However they are worded, all statements below give machine-learned estimates of the named method's results, not calculations or measurements. Some random noise has been added.

Method: surrogate r2SCAN meta-GGA; property: interfacial segregation energy (energy at the preferred interface site, taking the semiconductor interior as zero); structure: a substitutional selenium atom at the interface of TiₓSi₁₋ₓO₂ (x = 0.8) on SiGe(100) (remark: an idealized interface; a learned potential made the glass); value: -1.08 eV.
For C on Si's site next to interstitial Co in Si2N2O (Cmc21), the association energy (positive means attraction) for neutral pair from neutral constituents at the surrogate HSE06 hybrid DFT level of theory is about 2.5 eV.
In the case of the Pt(111)/MgGa₂O₄(001) (spinel structure) stack with 1.3e15 atoms/cm² of oxygen between the layers (remark: not checked against measurements), the separation energy per unit area (after relaxation, impurity kept on the side that minimizes the energy) from surrogate r2SCAN meta-GGA is 0.1 J/m2.
Our surrogate r2SCAN meta-GGA estimate of the bulk-to-interface transfer energy (dopant energy at the best interface site minus that in the semiconductor) for an interface between Al₂Si₂O₇ and Ge(100) containing hafnium at an interstitial site (remark: an idealized interface; a learned potential made the glass) is -4.8 eV.
Next is Co(0001) on HfO₂(111) (baddeleyite structure) with 8.2 magnesium atoms per square nanometre between them (remark: this method failed a lab check: a work of adhesion's change between two substrates), where surrogate r2SCAN+rVV10 puts the relaxed separation energy per unit area at about 1.2 J/m2.
